Values estimated by a neural network for possibly hypothetical materials (not simulated directly).

| Compound | Space group | System | Method | Remark | Result |
|---|---|---|---|---|---|
| Al0.6875Ga0.3125As0.1875Sb0.8125/Al0.125Ga0.875Sb on GaAs(001) | - | - | ML-HSE06 with spin–orbit coupling | this method failed a lab check | VBM of Al0.6875Ga0.3125As0.1875Sb0.8125 relative to Al0.125Ga0.875Sb -0.41 eV |
| BaO3(001) | P-421m, no. 113 | from the bulk band edges | ML-r²SCAN+rVV10 | - | IP 5.22 eV |
| FeGa(100) | P21/c, no. 14 | - | ML-r2SCAN | - | surface energy 1.26 J/m^2 |
| Ti3Al6Zn2Ga6Mo3Au4 | I4/mmm | - | ML-r²SCAN+rVV10 | - | formation energy per atom -0.40 eV per atom |
| Ta(W) alloy at 550 K | - | - | ML-r2SCAN | - | Gibbs free energy of grain boundary segregation -0.14 eV |
| AuScW2O8 | C2/c, no. 15 | - | ML-HSE06 | - | predicted E_g 2.61 eV |
| tetragonal NbO2(100)/cubic Mg2Sn(111) interface | - | - | ML-r²SCAN+rVV10 with HSE06 band edges | - | VBM of NbO2 relative to Mg2Sn -1.37 eV |
| LaErAl2Si3 | C2/m, no. 12 | - | ML-r2SCAN | - | formation energy per atom -0.59 eV per atom |
| ZrTe2/1L-phosphorene junction | - | - | ML-r²SCAN+rVV10 | - | work of separation without relaxation 0.28 J/m^2 |
| SrTeS3 | Pna21 | - | ML-r²SCAN+rVV10 | - | bulk modulus B_0 30.6 GPa |
| ZrTa2GaB2 | P63/mmc | (20-21) surface | ML-r2SCAN | - | surface energy 2.61 J/m^2 |
| NaNp3H2W3O18 | Amm2, no. 38 | - | ML-r2SCAN | - | predicted E_g 0.97 eV |
| K3GaSb2(010) | Ibam, no. 72 | - | ML-r²SCAN+rVV10 | - | surface energy 0.23 J/m^2 |
| Ca3Sc2Hf3O3N5(111) | P4/mmm, no. 123 | - | ML-r2SCAN | - | surface energy 1.35 J/m^2 |
| Mg2In3CrS8 | R-3m | - | ML-r2SCAN | without LO-TO splitting | highest optical phonon frequency at Γ 365 cm^-1 |
| film of tetragonal Hf2Si(101) on tetragonal AlInP2(100) [zincblende (110)] | - | - | ML-r²SCAN+rVV10 with HSE06 band edges | this method failed a lab check | barrier height Φ_Bn 1.01 eV |
| SrScZrN3 | C2/c, no. 15 | - | ML-r2SCAN | - | hole effective mass m_h* 0.68 mₑ |
| I4/mcm W5Si3(110) on P4/nmm SnO(001) | - | - | ML-r²SCAN+rVV10 with HSE06 band edges | this method failed a lab check | barrier height Φ_Bn -0.11 eV |
| Rb3NaU2S6 | C2/m, no. 12 | - | ML-HSE06 | - | predicted E_g 2.42 eV |
| amorphous tin indium gallium oxide (Sn0.82In0.12Ga0.06O1.91) | - | - | ML-r2SCAN | a learned potential made the glass | DC dielectric constant 14.7 |
| orthorhombic Ni2Si(001)/tetragonal BAsO4(100) junction | - | - | ML-r²SCAN+rVV10 | this method failed a lab check | work of separation per unit area 1.24 J/m^2 |
| Ba4Bi3InO12 | Im-3m | - | ML-r2SCAN | - | predicted E_g 0.00 eV |
| Ni(001) on top of LiTaO3(10−10) (lithium niobate type) | - | - | ML-r²SCAN+rVV10 with HSE06 band edges | - | barrier height Φ_Bn 1.47 eV |
| Mg2Sn2(SO4)5(TeO4) | P1, no. 1 | - | ML-r²SCANh | - | predicted E_g 4.51 eV |